Surrogate-model predictions

cubic TbZn(100)/orthorhombic Cu3Al(001) interface by ML-predicted r2SCAN+rVV10 -> work of separation W_sep 2.97 J/m^2
cubic HoMg(110)/orthorhombic ZrO2(100) interface by ML-predicted r2SCAN+rVV10 (remark: this method failed a lab check: work of separation) -> work of separation W_sep 2.01 J/m^2
orthorhombic Sr3Sn2O7(100)/cubic SrF2(110) interface by ML-predicted r2SCAN+rVV10 -> work of separation W_sep 0.61 J/m^2
Ni(111) in contact with Ru-ended RuSi(111) by ML-predicted r2SCAN+rVV10 (remark: this method has passed no lab check, and failed one on pairs that react) -> work of separation W_sep 3.71 J/m^2
Fm-3m InTe(111) on C2/m TaTe2(20-1) by ML-predicted r2SCAN+rVV10 -> work of separation W_sep 0.5 J/m^2
rhombohedral MoB2(01-12)/trigonal PtTe2(0001) interface by ML-predicted r2SCAN+rVV10 -> work of separation W_sep 1.53 J/m^2
cubic Nb3Au(111)/tetragonal CaCrO4(100) interface by ML-predicted r2SCAN+rVV10 (remark: this method failed a lab check: work of separation) -> work of separation W_sep 2.93 J/m^2
P63/mmc Be(0001) on I4/mcm Cr5B3(001) by ML-predicted r2SCAN+rVV10 -> work of separation W_sep 5.27 J/m^2
cubic ScPdSb(110)/orthorhombic LaGaO3(100) interface by ML-predicted r2SCAN+rVV10 -> work of separation W_sep 1.54 J/m^2
tetragonal Pt3Ge(101)/cubic CuAu3(100) interface by ML-predicted r2SCAN+rVV10 -> work of separation W_sep 3.02 J/m^2
trigonal ZrS2(0001)/rhombohedral NaRhO2(0001) interface by ML-predicted r2SCAN+rVV10 -> work of separation W_sep 0.94 J/m^2
hexagonal NiAs(10-10)/cubic BaSnO3(110) interface by ML-predicted r2SCAN+rVV10 (remark: this method failed a lab check: work of separation) -> work of separation W_sep 1.07 J/m^2
cubic TaC(100)/cubic DyNiSb(100) interface by ML-predicted r2SCAN+rVV10 (remark: this method failed a lab check: work of separation) -> work of separation W_sep 2.02 J/m^2
Pm-3m HoMg(100) on P-3m1 CaI2(0001) by ML-predicted r2SCAN+rVV10 (remark: this method failed a lab check: work of separation) -> work of separation W_sep 0.43 J/m^2
tetragonal BaZrN2(001)/cubic RbMnF3(100) interface by ML-predicted r2SCAN+rVV10 -> work of separation W_sep 2.08 J/m^2
cubic C(111)/monoclinic Sc2Si2O7(110) interface by ML-predicted r2SCAN+rVV10 -> work of separation W_sep 2.28 J/m^2
tetragonal NbGa3(101)/trigonal SrSb2O6(10-11) interface by ML-predicted r2SCAN+rVV10 (remark: this method failed a lab check: work of separation) -> work of separation W_sep 2.17 J/m^2
orthorhombic V6Si5(110)/cubic PbTe(100) interface by ML-predicted r2SCAN+rVV10 (remark: this method failed a lab check: work of separation) -> work of separation W_sep 1.35 J/m^2
cubic Ag(100)/orthorhombic TaB(111) interface by ML-predicted r2SCAN+rVV10 -> work of separation W_sep 2.73 J/m^2
tetragonal Cr5B3(101)/cubic PdCu3(110) interface by ML-predicted r2SCAN+rVV10 -> work of separation W_sep 4.01 J/m^2
orthorhombic VB(111)/orthorhombic BiInO3(100) interface by ML-predicted r2SCAN+rVV10 (remark: this method failed a lab check: work of separation) -> work of separation W_sep 2.13 J/m^2
Pbcn W2C(101) on P6/mmm TaB2(10-12) by ML-predicted r2SCAN+rVV10 -> work of separation W_sep 4.77 J/m^2
P63/mmc Ti3Al(0001) on Cmcm TlI(010) by ML-predicted r2SCAN+rVV10 (remark: this method failed a lab check: work of separation) -> work of separation W_sep 1.38 J/m^2
Fm-3m Co2FeAl(110) on P4/nmm LaOBr(001) by ML-predicted r2SCAN+rVV10 (remark: this method failed a lab check: work of separation) -> work of separation W_sep 0.36 J/m^2